Values estimated by a neural network for real and hypothetical materials (not first-principles results):

When VNi2W3Mo6 in Immm is calculated with ML-r2SCAN meta-GGA, the ΔEf is -0.01 eV atom⁻¹. We ran ML-r2SCAN meta-GGA on HfCrAs2 in P-3m1 and found that its ΔEf is -0.77 eV atom⁻¹. When NaFe3O4 in P3m1 is calculated with ML-r2SCAN meta-GGA, the ΔEf is -1.57 eV atom⁻¹. We ran ML-HSE06+D3 on NaZnTmPAs in Pnma and found that its ΔEf is -1.01 eV atom⁻¹.